Machine-learning estimates, not calculations

compound, space group, case, method, remark, result
ordered Hf₀.₅Zr₀.₅O₂, Pc, "complex of Ga on the Hf site and In on the Zr site, modeled as an ordered alloy", ML-estimated hybrid DFT (HSE06), shallow levels aren't counted, (0/−2) level's depth below the conduction band minimum 4.41 eV
monoclinic HfO2, P21/c, Be on Hf's site next to Cu on Hf's site, estimated hybrid DFT (HSE06), shallow levels aren't counted, (−2/−3) level's depth below the conduction band minimum 3.73 eV
rutile titanium(IV) oxide, P4₂/mnm, complex of C on the Ti site and a Co interstitial defect, ML-estimated hybrid DFT (HSE06), shallow levels aren't counted, (+3/+2) level's depth below the conduction band minimum 2.19 eV
alpha-quartz SiO2, P3221, Hf on Si's site next to interstitial Si, estimated hybrid DFT (HSE06), shallow levels aren't counted, (0/−1) level's depth below the conduction band minimum 1.6 eV
argutite (germanium oxide), -, complex of Li on the Ge site and Zn on the Ge site, surrogate hybrid DFT (HSE06), shallow levels aren't counted, (−2/−3) level's depth below the conduction band minimum 1.77 eV
zinc monoxide (ZnO), -, complex of Be on the Zn site and Sn on the Zn site, surrogate hybrid DFT (HSE06), shallow levels aren't counted, donor ionization energy (+1/0) 0.02 eV
2H-WS2, P63/mmc, Al on W's site next to Zr on W's site, surrogate hybrid DFT (HSE06), shallow levels aren't counted, (−1/−2) level's depth below the conduction band minimum 1.02 eV
indium gallium zinc oxide (InGaZnO₄), P2/m, "complex of an In vacancy and a Zn interstitial, modeled as an ordered alloy", ML-estimated hybrid DFT (HSE06), shallow levels aren't counted, (0/−1) level's depth below the conduction band minimum 1.87 eV
monoclinic gallia, -, complex of S on the O site and an O interstitial, ML-predicted hybrid DFT (HSE06), shallow levels aren't counted, (0/−2) level's depth below the conduction band minimum 0.84 eV
alpha-Al2O3, R-3c, F on O's site next to Sn on Al's site, surrogate hybrid DFT (HSE06), shallow levels aren't counted, (−2/−4) level's depth below the conduction band minimum 0.09 eV
gallium monoarsenide (GaAs), -, complex of S on the As site and a Cu interstitial defect, estimated hybrid DFT (HSE06), shallow levels aren't counted, (+2/0) level's depth below the conduction band minimum 0.48 eV
magnesium monoxide (MgO), -, complex of N on the O site and Nb on the Mg site, ML-hybrid DFT (HSE06), shallow levels aren't counted, (+2/+1) level's depth below the conduction band minimum 3.23 eV
rhombohedral LaAlO3, R-3c, Cu on La's site next to Mg on Al's site, ML-hybrid DFT (HSE06), shallow levels aren't counted, (+2/+1) level's depth below the conduction band minimum 5.15 eV
indium monophosphide (InP), -, complex of W on the In site and a F interstitial defect, ML-estimated hybrid DFT (HSE06), shallow levels aren't counted, (+2/+1) level's depth below the conduction band minimum 0.66 eV
hafnon (hafnium(IV) silicate), -, complex of P on the O site and Sc on the Si site, surrogate hybrid DFT (HSE06), shallow levels aren't counted, (−1/−2) level's depth below the conduction band minimum 3.45 eV
h-boron nitride, -, complex of C on the B site and a Cu interstitial defect, ML-estimated hybrid DFT (HSE06), shallow levels aren't counted, donor ionization energy (+1/0) 2.72 eV